Estimated by a model fitted to DFT

* Ag(100) [Fm-3m]/Sr2PdO3(001) [Immm] junction: estimated r²SCAN+rVV10 (remark: this method failed a lab check: work of separation) work of separation 0.74 J m-2